Q: What does ML-r2SCAN, quasi-harmonic to first order give for MnSr3SiB18 (Cm)?
A: The mean linear thermal expansion coefficient at 300 K from r2SCAN is 5 10⁻⁶/K.

Task: estimate the ML-r2SCAN, quasi-harmonic to first order result for Ti2Sc2N3 (C2/m).
Answer: mean linear thermal expansion coefficient at 300 K from r2SCAN 7 10⁻⁶/K

Task: estimate the ML-r2SCAN, quasi-harmonic to first order result for Zn3Au6Cu2Si2 (P-43m).
Answer: mean linear thermal expansion coefficient at 300 K from r2SCAN 18 10⁻⁶/K

Task: estimate the ML-r2SCAN, quasi-harmonic to first order result for Ni3Se4 (trinickel tetraselenide) (I-43d).
Answer: mean linear thermal expansion coefficient at 300 K from r2SCAN 11 10⁻⁶/K

Q: What does ML-DFT-r2SCAN give for BaCuO2 (barium cuprate) (P6/mmm)?
A: The orientation-averaged linear expansion coefficient α(300 K) is 12 10⁻⁶/K.

Task: estimate the ML-r2SCAN, quasi-harmonic to first order result for Y8Be8Al9Si20Pt3 (P-4m2).
Answer: mean linear thermal expansion coefficient at 300 K from r2SCAN 11 10⁻⁶/K

Q: What does ML-r2SCAN, quasi-harmonic to first order give for Yb2LuAs3 (Cmcm)?
A: The mean linear thermal expansion coefficient at 300 K from r2SCAN is 11 10⁻⁶/K.

Task: estimate the ML-DFT-r2SCAN result for Pd5Si3 (I4/mcm).
Answer: orientation-averaged linear expansion coefficient α(300 K) 13 10⁻⁶/K

Task: estimate the ML-r2SCAN, quasi-harmonic to first order result for Ti3ScZr2N7 (R-3m).
Answer: mean linear thermal expansion coefficient at 300 K from r2SCAN 8 10⁻⁶/K

Task: estimate the ML-r2SCAN, quasi-harmonic to first order result for Ac6SiAs9Au7 (Pm).
Answer: mean linear thermal expansion coefficient at 300 K from r2SCAN 14 10⁻⁶/K

Q: What does ML-DFT-r2SCAN give for Pt2Ra4Se (R-3m)?
A: The orientation-averaged linear expansion coefficient α(300 K) is 16 10⁻⁶/K.

Task: estimate the ML-r2SCAN, quasi-harmonic to first order result for Ta5H6 (Cmmm).
Answer: mean linear thermal expansion coefficient at 300 K from r2SCAN 8 10⁻⁶/K